6H-SiC(0001)–NiSb interface
functional: ML-r2SCAN with HSE06 band edges
remark: this method failed a lab check
electron barrier height: 0.98 eV